Estimates for ideal, clean interfaces

Pm-3m SrHg(100) on P-3m1 Ta2C(01-11) by ML-estimated r2SCAN+rVV10 → ideal work of separation (W_sep) 1.93 J/m2